ML-HSE06 + spin-orbit coupling predicts that the GaSb₀.₈₇₅As₀.₁₂₅/Ga₀.₈₇₅In₀.₁₂₅P heterojunction (substrate: GaAs(110)) (remark: this method failed a lab check) has a hole barrier from the first layer into the second of 1.4 eV.